Source of all values: a machine-learned model estimating the named method's output, not calculations or measurements. Some random noise has been added.

The ML-predicted r2SCAN prediction for the segregation energy (energy change on moving the dopant from inside the semiconductor to its most stable interface site) of the W/Si(001) heterointerface hosting interstitial Fe (remark: an idealized interface) is -2.78 eV.
Modelling a single Nb interstitial in the interfacial region of Hf5Ge3 (Mn5Si3 type)/Ge(111) (remark: an idealized interface) with ML-predicted r2SCAN, one finds that the bulk-to-interface transfer energy (dopant energy at the best interface site minus that in the semiconductor) is -3.5 eV.
For reference, the ML-predicted r2SCAN interface segregation energy for the N_i defect at the buried interface of ScRu-covered Si(001) (remark: an idealized interface) is -1.6 eV.
In this work, the dopant segregation energy (best interface site relative to the semiconductor interior, negative if the interface is preferred) for a single Ge atom replacing Si at an interface site in the Ta2Si/Si(001) stack (remark: an idealized interface) at the ML-predicted r2SCAN level is -0.09 eV.
According to ML-predicted r2SCAN, the dopant segregation energy (best interface site relative to the semiconductor interior, negative if the interface is preferred) for As on a host lattice site at the interface between LaGa2 and Si(001) (remark: an idealized interface) equals about -1.07 eV.
ML-predicted r2SCAN | one F atom in an interstitial position at the Cd/SiGe(110) interface (remark: an idealized interface) | interface segregation energy | -1.35 eV
With the ML-predicted r2SCAN functional, the interface segregation energy (lowest-energy interface site minus semiconductor bulk site) for interstitial Co at the Zr2Si/Ge(001) interface (remark: an idealized interface) works out to -2.4 eV.
With the ML-predicted r2SCAN functional, the energy of segregation (dopant at the optimal interface site minus dopant in the semiconductor) for an interface between MgIn (relaxed from COD 1538230) and Si(001) containing the N_i defect (remark: an idealized interface) works out to -3.08 eV.
Here the best-site segregation energy for PdGe (MnP type) on Si(001) with one B atom in an interstitial position at the interface (remark: an idealized interface) is given by ML-predicted r2SCAN as about -2.77 eV.
For substitutional Si on the Ge site placed at the NiSi2 (fluorite type)-on-Ge(110) interface (remark: an idealized interface), the interfacial segregation energy expected from ML-predicted r2SCAN is -0.6 eV.
The ML-predicted r2SCAN result for the best-site segregation energy of the O_i defect placed at the V3Pd-on-Si(111) interface (remark: an idealized interface) is -0.4 eV.
With ML-predicted r2SCAN, the segregation energy (final minus initial energy as the dopant leaves the semiconductor interior for the best interface site) for an interstitial Sc atom at the junction of amorphous Y0.6B0.4O1.5 and Si(001) (remark: an idealized interface; a learned potential made the glass) is -2.4 eV.
Going by ML-predicted r2SCAN, the segregation energy (minimum dopant energy over interface sites minus its energy within the semiconductor) for the Mn_i defect at the boundary between Si(001) and a film of amorphous La2O3 (remark: an idealized interface; a learned potential made the glass) should be about -0.1 eV.
The ML-predicted r2SCAN data give the segregation energy per dopant atom for an extra Ti atom between lattice sites at the interface that SiGe(001) forms with EuSi2 (remark: an idealized interface) as about -1.3 eV.
The ML-predicted r2SCAN number for the segregation energy (dopant energy at the best interface site minus that inside the semiconductor) of interstitial vanadium located at the Ge(110)/VSi2 boundary (remark: an idealized interface) is -3.5 eV.
Note on the Mo interstitial at the interface of Si(001) with an overlayer of amorphous Sc0.6La0.4O1.5 (remark: an idealized interface; a learned potential made the glass): interface segregation energy with ML-predicted r2SCAN is 0.4 eV.
For the amorphous HfO1.22N0.52/SiGe(001) interface with substitutional Be (remark: an idealized interface; a learned potential made the glass), ML-predicted r2SCAN gives the bulk-to-interface transfer energy (dopant energy at the best interface site minus that in the semiconductor) as -0.71 eV.
At the ML-predicted r2SCAN level, the interface segregation energy (lowest-energy interface site minus semiconductor bulk site) for Cl at an interstitial site at the interface of Pb on SiGe(001) (remark: an idealized interface) is -4.1 eV.
